Approximate values: calculated results with some random noise added.

Based on approximate r²SCAN, the three-dimensional diffusion barrier (upper limit) for migration of the S interstitial in ordered zinc-blende InGaAs2 (net charge 0) is estimated at about 1.5 eV.
The approximate r2SCAN (Ansatz, on a learned potential's structure, mesh ang: 32) value of the E_seg per defect for the C-doped Ru (11-21) GB (interstitial site 1) is -0.73 eV.
[approximate r2SCAN+rVV10 with HSE06 band edges] The conduction band offset (PtSSe relative to ZrSeS) for PtSSe on ZrSeS is 0.83 eV.
Approximate HSE06 | the (V_N–Ti_Si) defect complex in beta-silicon nitride (P63/m) | binding energy for (Ti_Si-V_N)^-2 formed from Ti_Si^-1 + V_N^-1 (positive = bound) | about 1.69 eV
When the (Mg_Al–Cl_O) defect complex in α-alumina (R-3c) is treated with approximate HSE06, the metastable charge-state transition level (+1/0) under the CBM is about 7.5 eV.
With exchange and correlation described by approximate r2SCAN+rVV10 with HSE06 band edges, the p-SBH for CaSnF6(01-12) covered by Pt2Si(100) (remark: this method failed a lab check: a barrier's change between two metals on one substrate) is 6.10 eV.
